Learned estimates of DFT results for materials that may not exist (not calculations)

[ML-r2SCAN+rVV10] orthorhombic ScAlN2 (010) [wurtzite (10-10)]/cubic BeSe (110) interface (remark: this method failed a lab check): work of separation = 1.40 J/m²
[ML-r2SCAN+rVV10 with HSE06 band edges] Ag1 As4 Hg1 S10 Tl1 Zn2 (P-1), S_Ag (remark: further charges may be stable): transition level above valence band (0/-1) = 0.99 eV
[ML-DFT-r2SCAN] YRh/O-terminated diamond (111) Schottky junction: interface energy = -5.83 J/m²
[ML-r2SCAN+rVV10 with HSE06 band edges] monolayer Bi2Te3 on Y(0001) (remark: this method failed a lab check): electron barrier = -0.68 eV
[ML-DFT-HSE06] As1 Cl1 Eu1 O2 (P2_1/m), V_Cl (remark: further charges may be stable): transition level above valence band (+1/0) = 1.56 eV
[ML-DFT-r2SCAN] (0001) Mg1 Ta2 surface (R-3m): surface energy = 1.02 J/m²
[ML-DFT-r2SCAN] (031) Ba1 O6 Pa2 surface (Immm): ionization potential = 5.94 eV
[ML-r2SCAN with hybrid band edges] a-Pr0.8Zr0.2S1.16N0.29 on a SiGe3 substrate (remark: a learned potential made the glass; this method failed a lab check; 4f levels left out): electron barrier = 1.32 eV